formula, functional, ideal work of separation (unrelaxed) [J m⁻²]
1L-α-In2Se3 (octahedral In down) on a ZrSiS electrode, ML-r2SCAN+rVV10, 0.33
1L-BiOBr on a PdBi2 electrode, ML-r2SCAN+rVV10, 0.28
1L-SnSe on a Co(10-10) electrode, ML-r2SCAN+rVV10, 2.59
monolayer SnO on Cu3Au(111), ML-r2SCAN+rVV10, 1.19
1L-InSe on a TaSe2 electrode, ML-r2SCAN+rVV10, 0.24
monolayer MoSe2 on VS2, ML-r2SCAN+rVV10, 0.35
1L-α-In2Se3 (octahedral In down) on a Td-WTe2 electrode, ML-r2SCAN+rVV10, 0.27
1L-SnS2 on a Fe(110) electrode, ML-r2SCAN+rVV10, 5.84
1L-WSi2N4 on a NiAl(110) electrode, ML-r2SCAN+rVV10, 0.34
1L-PtSe2 on a ZrTe2 electrode, ML-r2SCAN+rVV10, 0.26
1L-phosphorene on a Zn(10-10) electrode, ML-r2SCAN+rVV10, 0.51
1L-HfSe2 on an In(001) electrode, ML-r2SCAN+rVV10, 0.43
1L-WSe2 on a TiSe2 electrode, ML-r2SCAN+rVV10, 0.29
1L-MoS2 on a Fe(110) electrode, ML-r2SCAN+rVV10, 1.63
1L-WSi2N4 on a Sb(01-12) electrode, ML-r2SCAN+rVV10, 0.32
1L-GaSe on a Zr(0001) electrode, ML-r2SCAN+rVV10, 4.58
1L-PtTe2 on a PdBi2 electrode, ML-r2SCAN+rVV10, 0.46
1L-α-In2Se3 (octahedral In down) on a Sn(100) electrode, ML-r2SCAN+rVV10, 0.46
1L-ZrNCl on a Td-WTe2 electrode, ML-r2SCAN+rVV10, 0.22
1L-BiOBr on a Ti3C2Cl2 electrode, ML-r2SCAN+rVV10, 0.22
1L-TiS3 on a Cr(110) electrode, ML-r2SCAN+rVV10, 5.47
1L-ZrSe2 on a W(111) electrode, ML-r2SCAN+rVV10, 1.98
monolayer MoSSe (S side down) on Pb(100), ML-r2SCAN+rVV10, 0.42
1L-α-In2Se3 (octahedral In down) on a Zn(10-10) electrode, ML-r2SCAN+rVV10, 0.52
1L-GaTe on a PdTe2 electrode, ML-r2SCAN+rVV10, 0.26
1L-SnS on a Sb(01-12) electrode, ML-r2SCAN+rVV10, 0.43
1L-PdSe2 on a graphite electrode, ML-r2SCAN+rVV10, 0.33
1L-SnO on a W(110) electrode, ML-r2SCAN+rVV10, 1.87
monolayer Bi2Te3 on Pt(100), ML-r2SCAN+rVV10, 2.55
1L-MoSi2N4 on a ZrN(100) electrode, ML-r2SCAN+rVV10, 0.74
monolayer SnO on Pt(100), ML-r2SCAN+rVV10, 2.82
monolayer PtSe2 on ZrC(100), ML-r2SCAN+rVV10, 0.78